Estimates, from a fitted model

Each compound, then its ML-estimated refractive index n
Sr3PCl3 is 2.03
Sr3Cr2(SiO4)3 is 1.84
K2Zn3H4NF9 is 1.44
MnH4O2F2 is 1.47
Bi2O2.7S0.3 is 2.57
CaPbO3 (calcium metaplumbate) is 2.37
CaMg0.99Fe0.01SiO4 is 1.63
Al0.05Ga0.95As (aluminum gallium arsenide) is 3.38
NaNdNiWO6 is 2.14
Sr2Cu2P2W2O13 is 1.94
H8PdN2F4 is 1.53
Fe1.05Mn0.01C0.96H5.82Li0.18O6 is 1.61
As2W3O11 is 2.17
Rb2Ca2Mo3O12 (rubidium calcium molybdenum oxide) is 1.69
NiMoS4 is 3.41
Rb2Mg2Mo3O12 (rubidium magnesium molybdenum oxide) is 1.71